According to ML-DFT-r2SCAN, Ca2CdP2 [Cmc2_1, no. 36] has a F_vib(1000 K) of -373 meV/atom.

At the ML-DFT-r2SCAN level, SrCu2As2S6 [P2, no. 3] shows an ionic permittivity of 4.4.

At the ML-DFT-r2SCAN level, ScFeAs [P6_3/mmc, no. 194] shows a Young's modulus (Y) of 147 GPa.

At the ML-DFT-r2SCAN level, Be20PoS19 [I-4, no. 82] (300 K) shows a median lifetime of the phonons responsible for heat conduction of 48 ps.

At the ML-DFT-r2SCAN level, Sc5Ru4Ga [P4/mmm, no. 123] shows a resistivity–mean free path product along the best axis of 8 ×10⁻¹⁶ Ω m².

According to ML-DFT-r2SCAN, Zr3Mg8Zn3 [Immm, no. 71] has an intensity reflection coefficient at 633 nm of 58 %.

According to ML-r²SCANh, TlAgF4 [I4/mcm, no. 140] has an estimated min. direct gap of 1.1 eV.

At the ML-r²SCAN shifted to the HSE06 gap level, Ba3Ca2Si2P3N3 [C2/c, no. 15] shows a static electronic birefringence of 0.12.